Surrogate-model predictions

Compound & Functional & Remark & Work of separation [J/m²] \\
\hline
Fm-3m Pt(100)/R-3m PdCoO$_{2}$(01-15) junction & estimated r²SCAN+rVV10 & - & 3.01 \\
Fd-3m LaPt$_{2}$(111)/Fm-3m DyH$_{2}$(111) junction & estimated r²SCAN+rVV10 & - & 1.84 \\
P63/mmc Ti2GaN(0001) on Cmcm FeAl6(100) & estimated r²SCAN+rVV10 & - & 3.72 \\
I4/m Zr5Te4(100) on Fm-3m K2SiF6(110) & estimated r²SCAN+rVV10 & this method failed a lab check: work of separation & 0.26 \\